Surrogate-model predictions

compound & symmetry & case & functional & result \\
\hline
alpha-gallium nitride & - & Y_{Ga}–Ga_{i} pair & surrogate HSE06 hybrid DFT & binding energy (positive if they attract) (Y_Ga(0) + Ga_i(+3) → Y_Ga–Ga_i(+3)) 1 eV \\
diamond cubic Si & Fd-3m & interstitial Cu next to interstitial Cu & ML-estimated HSE06 hybrid DFT & binding energy (positive if they attract) (Cu_i(0) + Cu_i(0) → Cu_i–Cu_i(0)) 0.63 eV \\